## Er2ZnS4 (Fd-3m)
ML-DFT (r2SCAN) results
sub-bandgap reflectance: 0.17

## Cr5(AsO4)4 (P-1, No. 2)
ML-hybrid DFT (HSE06) results
sub-bandgap reflectance: 0.11

## K3Np2O7 (P-1, No. 2)
ML-r2SCAN+U and HSE06 results
sub-bandgap reflectance: 0.09

## Hg3S2Cl2 (I213, No. 199)
ML-hybrid DFT (HSE06) results
sub-bandgap reflectance: 0.14